Surrogate-model predictions

ferroelectric orthorhombic HfO2, (Lu_Hf–Al_Hf) defect complex by estimated DFT-HSE06 -> pairing energy for (Al_Hf–Lu_Hf) (q = -2) from Al_Hf (q = -1) + Lu_Hf (q = -1) (energy released on pairing) -0.04 eV